Surrogate-model predictions

Calculations on the nearest-neighbour pair of one Fe atom in an interstitial position and the Lu-on-Hf substitution in monoclinic HfO2 with ML-predicted HSE06 yield a E_B (neutral) of 3.56 eV.
Calculations on the W_Ga-V_Ga pair in the 0 charge state in Ga2O3 (β-phase) with ML-r2SCAN yield a migration barrier of 2.94 eV.
With ML-r2SCAN, we obtain for substitutional Cl on the C sublattice diffusing with a C vacancy [-1] in SiC (3C) an activation energy for migration of 4.09 eV.
Calculations on an arsenic atom occupying an aluminum site next to phosphorus on the aluminum site in wurtzite AlN with ML-estimated HSE06 yield a binding energy of the pair in charge state +2 of 0.63 eV.
With ML-HSE06, we obtain for interstitial Cu next to interstitial Na in α-quartz SiO2 (remark: shallow levels aren't counted) a transition level for +2/0 relative to the VBM of 4.46 eV.
With ML-estimated r2SCAN, we obtain for the Zn_Zr-V_Zr pair carrying total charge -6 in ZrO2 in P42/nmc (tetragonal) a kinetic barrier to long-range diffusion of 2.45 eV.
With estimated HSE06, we obtain for carbon on the silicon site paired with phosphorus substituting for silicon in diamond cubic Si in Fd-3m (remark: shallow levels aren't counted) a depth of the 0/-1 level below the CBM of 0.25 eV.
With ML-estimated HSE06, we obtain for the Sr_Al-Y_Al pair in α-Al2O3 a reaction energy gain for Sr_Al(0) + Y_Al(0) → Sr_Al–Y_Al(0) of 0.31 eV.
Calculations on the Fe_Ga-Sr_Ga complex in wurtzite GaN with surrogate HSE06 yield a binding energy (positive if they attract) (Fermi level at the conduction band's bottom) of -0.32 eV.
With ML-estimated HSE06, we obtain for one Ni atom in place of a host Ca atom with substitutional Sc on the Ca site as its nearest neighbour in cubic CaF2 a binding energy with pair and constituents neutral of 2.41 eV.
With surrogate HSE06, we obtain for Ta on Hf's site next to Ti on Hf's site in HfZrO4 in Pc (an ordered alloy) (remark: shallow levels aren't counted) a transition level above valence band (-2/-4) of 5.28 eV.
Calculations on the Nb_La substitutional defect and a single Si atom replacing La side by side in hexagonal La2O3 with estimated HSE06 (remark: shallow levels aren't counted) yield a thermodynamic +2/+1 level above the valence band of 3.78 eV.
Calculations on the Cl_S-F_S complex in bulk 2H-WS2 with ML-predicted HSE06 yield a Fermi-level-dependent binding energy at the valence band's top of -0.18 eV.
With estimated r2SCAN, we obtain for interstitial boron diffusion in GeO2 in P42/mnm (rutile, charge -1) an activation energy for migration of 1.71 eV.
Calculations on the N_B-Si_B complex in bulk hexagonal BN with ML-HSE06 yield a complex binding energy, N_B(0) + Si_B(0) → N_B–Si_B(0) of 1.08 eV.